ML-r2SCAN predicts that GaCoLa (space group P-62m) has an intrinsic resistivity at 300 K of 124 uOhm cm.
ML-PBEsol gives Mn2Tc2Ge2P3 (space group Imm2) an intrinsic resistivity at 300 K of 99 uOhm cm.